Cs2RbAg3H4F2 (space group P-3) by ML-r²SCAN+rVV10 -> compression modulus 21.2 GPa
Tb3Sc4Sb2Ir36C20 (space group P42/n) by ML-r2SCAN -> compression modulus 272 GPa
Ta2SbC (space group P63/mmc) by ML-r2SCAN -> compression modulus 196 GPa
intermetallic YScPb4 (space group F-43m) by ML-r2SCAN -> compression modulus 54 GPa
Ca2LiFeO3Se (space group P4/nmm) by ML-r2SCAN -> compression modulus 83 GPa
intermetallic LaGa3Al (space group I4mm) by ML-r2SCAN -> compression modulus 73 GPa
CdGeAsP (space group Cc) by ML-r2SCAN -> compression modulus 67 GPa
titanium tantalum nitride (TiTa3N4) (space group P63/mmc) by ML-r2SCAN -> compression modulus 340 GPa
intermetallic Ta4Sn (space group C2/m) by ML-r2SCAN -> compression modulus 183 GPa
Te2SbP3 (space group Pbam) by ML-r²SCAN+rVV10 -> compression modulus 24.1 GPa
Dy4AlN3 (space group P63/mmc) by ML-r2SCAN -> compression modulus 125 GPa
intermetallic InRh2Sn4 (space group R-3m) by ML-PBEsol -> compression modulus 98 GPa
Ba4SbOTe (space group Cmcm) by ML-r²SCAN+rVV10 -> compression modulus 36.7 GPa
Mg2Al2GaFeSeO7 (space group P-1) by ML-r²SCAN+U -> compression modulus 150 GPa
NaCoO2 (space group R-3m) by ML-r2SCAN -> compression modulus 161 GPa
intermetallic Y3Ni7Zn2 (space group P-1) by ML-r2SCAN -> compression modulus 128 GPa